Estimates, from a fitted model

For each compound: ML-estimated elastic constant C44 [gigapascals]; ML-estimated formation enthalpy [eV/atom]
MgP₂ = 28.2, -0.53
Tl₀.₇₅K₀.₂₅CdF₃ = 16.8, -2.3
GaMgYO₄ (R-3m) = 76, -3.1
Y4ScClO7 = 61, -3.8
RbBa₀.₄Ni₀.₆Cl₃ = 8.0, -2.0
Ti₀.₉₅V₀.₀₅B₁.₉₇ = 258, -1.1
MnKBr₃ = 4.67, -1.6
Ni₃.₀₄Al₀.₇₀₄Ga₀.₁₇₆Ta₀.₀₈ = 123, -0.38
WS₁.₉Se₀.₁ = 18.6, -0.9
Cu₃.₂₇Sn₀.₇₃ = 52, -0.03
Co₃Ge = 48.1, -0.13
Mo₃Sb₅.₃Te₁.₇ = 76, -0.17
Ag0.93Au0.07 = 46.8, -0.01
Cu₂CoSrBaS₂O₂ = 37.2, -1.6
Cu₂SSeS₃ = 13.5, -0.12
EuTi₀.₉₆Nb₀.₀₄O₃ = 108, -3.5
MoSe5S3 = 10.7, -0.23
Dy2MnCl10 = 10.1, -1.9
Mn0.74Fe0.18Mg0.08Al1.99Te0.04O3.96 = 117, -3.1
Mo₃Sb₄.₅₃Te₂.₄₇ = 72, -0.19
ordered Cs₀.₅Rb₀.₅Cl = 5.6, -2.3
Zn₃Si₂Rh₆O₁₆ = 67, -1.6
Mn₃.₆₂Sn₀.₃₈ = 89, -0.04
Ni₀.₆₉Fe₀.₃₁O = 78, -1.3
ordered Cs₀.₅K₀.₅Cl = 5.3, -2.3
Ga₀.₃₂Al₀.₄₈Co₆.₃₂W₀.₈₈ = 145, -0.08
Mo₃Ni = 88, -0.02
Mn₀.₉Ni₀.₁ = 111, -0.09
CoCu = 98, 0.07
Ga3Mo (Pm-3m) = 81, -0.18
Pt₂Cs₇F₁₅ = 9.9, -2.5
PtCu₂Mn (Fm-3m) = 89, -0.22